Machine-learning estimates for real and hypothetical materials

compound & space group & theory & remark & pressure coefficient of the band gap dE_g/dP [meV/GPa] \\
\hline
CsNd2Na3Te5 & Cmcm, No. 63 & ML-r2SCAN+rVV10 & 4f levels left out & -82 \\
K2BaCl4 & I4/mmm, No. 139 & ML-r2SCAN+rVV10 & - & 57 \\
HgCrSeO6 & C2, No. 5 & ML-r²SCAN & - & -3 \\
YCsMgF6 & P42nm, No. 102 & ML-r²SCAN & - & 87 \\